# Approximate values from a learned model for materials that may not exist

At the ML-r²SCAN level, the (010) surface of monoclinic Lu5B9O21 in P2/c shows an ionization energy of 6.57 eV.
At the ML-r2SCAN+rVV10 level, ZrNH glass (atomic ratio Zr:N:H = 54:21:25, 2.060 g/cm3) (remark: a learned potential made the glass) shows a formation energy of -0.97 eV/atom.
According to ML-r²SCAN, the (001) surface of orthorhombic La3Rh4P4 in Immm has a surface energy of 1.25 J/m².
According to ML-r2SCAN+rVV10 with HSE06 band edges, Pm-3n V3Ge(111) on R-3m Bi2Te3(0001) (remark: this method failed a lab check) has an electron barrier of -0.48 eV.
According to ML-r²SCAN, orthorhombic anhydrous sodium sulfate in Cmcm (remark: without LO-TO splitting) has a highest zone-center phonon of 1192 cm⁻¹.
At the ML-r²SCAN level, a neutral Fe vacancy in FePd7Cu4 in P-3m1 (Fe-rich) shows a formation energy of 1.48 eV.
At the ML-r²SCAN level, SiO2/HfO2 (amorphous, oxide dipole layer with Mo/Al = 75/25) (remark: a learned potential made the glass; this method failed a lab check; the HfO2 is largely crystalline) shows a threshold shift of -0.076 V.
At the ML-r2SCAN+rVV10 level, amorphous Si70Ca30 oxynitride with 36% N (remark: a learned potential made the glass) shows a formation energy of -2.40 eV/atom.
According to ML-r²SCAN, IrSr on amorphous ZrO2 (remark: a learned potential made the glass) has a unrelaxed work of separation of 2.61 J/m².
According to ML-HSE06 with spin-orbit coupling where it matters, over all directions, Ga2SnGeN4 in Pmn21 has an electron effective mass of 0.41 electron masses.
At the ML-r2SCAN+rVV10 level, amorphous Bi31S53Te16 (remark: a learned potential made the glass) shows a Young's modulus of 22.3 GPa.
At the ML-r²SCAN level, SiO2/HfO2 (amorphous, oxide dipole layer with Eu/Ga = 50/50) (remark: a learned potential made the glass; this method failed a lab check; the HfO2 is largely crystalline) shows a threshold shift of -0.220 V.
According to ML-r2SCAN+rVV10 with HSE06 band edges, I4/mmm Pt2Si(112) on P212121 GeF2(011) (remark: this method failed a lab check) has an electron barrier of 2.90 eV.
According to ML-r2SCAN+U, monoclinic Sr2LaCuNi2Mo2O12 in P21 has a predicted band gap of 0.95 eV.
According to ML-r²SCAN, Zn and Hf on each other's sites in ZnHfN in Pc (charge: 0) has an energy to exchange two nearby atoms of 3.55 eV.
At the ML-r²SCAN level, InAlP2(110) covered by PdSn3 shows an interface energy of 0.65 J/m².
At the ML-HSE06 level, Br at the O position in trigonal Ag2NdInO4 in P-3m1 (remark: further charges may be stable; 4f levels left out) shows a transition level above valence band (+1/0) of 2.11 eV.
At the ML-r2SCAN with hybrid band edges level, an a-Hf0.8Al0.2O1.9/InAs gate stack (remark: a learned potential made the glass; this method failed a lab check) shows an electron barrier of 3.51 eV.
According to ML-HSE06, the (101) surface of monoclinic NiCrO4·H2O in C2/c (from the bulk band edges) has an ionization energy of 8.07 eV.
According to an ML model of a dielectric-dependent hybrid with spin–orbit coupling, KNbO3/NaTa0.75Nb0.25O3, (001) orientation, at the in-plane lattice constant of SrTiO3 (remark: this method failed a lab check) has a hole barrier from the first layer into the second of 0.23 eV.
At the ML-r2SCAN+rVV10 level, a cubic YNi2(110)/monoclinic HfSe3(001) junction (remark: this method failed a lab check) shows a work of separation of 2.36 J/m².
At the ML model of a learned potential level, Si–Sc–Ti–O–N glass (21.9 at.% Si, 8.8 at.% Sc, 7.7 at.% Ti, 40 at.% O and 21.6 at.% N) shows a density of 3.15 g/cm³.
According to ML-r2SCAN+rVV10 with HSE06 band edges, Na(110) on a rutile-structured TiO2(100) substrate has an electron barrier of 0.17 eV.
At the ML-HSE06 level, the (001) surface of triclinic Si2Po3O10 in P-1 (from the bulk band edges) shows an ionization energy of 6.60 eV.
At the ML-DD-RSH-CAM level, P on S's site in SrS in Fm-3m (remark: further charges may be stable) shows a transition level above valence band (+1/0) of 1.12 eV.
According to ML-r2SCAN+rVV10, the (110) surface of In2SbAs in I-42d has an ionization energy of 4.92 eV.
At the ML-r²SCAN level, monoclinic B4TiO8 in C2/m shows a mean lattice thermal conductivity with one isotope of each element at 300 K by the Boltzmann equation in r2SCAN of 21.6 W/(m K).
At the ML-HSE06 with spin–orbit coupling level, ZnS0.25Se0.75/Al0.1875Ga0.8125As0.75P0.25, (001) orientation, at the in-plane lattice constant of GaP0.9375Sb0.0625 (remark: this method failed a lab check) shows a hole barrier from the first layer into the second of -0.87 eV.
At the ML-r²SCAN level, tetragonal Nb6AlAs2Pd2 in P-4n2 shows a plasma frequency of 2.21 eV.
At the ML-r2SCAN with HSE06's shift level, Si–Zr–Al–O–N glass (18.6 at.% Si, 12.3 at.% Zr, 4.2 at.% Al, 58.4 at.% O and 6.5 at.% N) (remark: a learned potential made the glass; this method failed a lab check) shows a predicted Tauc gap of 4.77 eV.
According to ML-r2SCAN+D3, GeSbS glass (atomic ratio Ge:Sb:S = 40:8:52) (remark: a learned potential made the glass) has a predicted gap without tail states of 1.70 eV.
At the ML-r2SCAN+rVV10 with HSE06 band edges level, Al3Sc(111) on a corundum-structured Al2O3(01−12) substrate shows an electron barrier of 3.48 eV.